Surrogate-model predictions

surrogate HSE06 predicts that interstitial Cl and the Ti-on-C substitution on neighbouring sites in 3C-SiC (remark: shallow levels aren't counted) has a transition level below conduction band (+3/+2) of 2.01 eV.

ML-HSE06 gives the Be_Mo-Na_Mo complex in molybdenite (MoS2) (P63/mmc) (remark: shallow levels aren't counted) a E_C − ε(-1/-2) of 0.67 eV.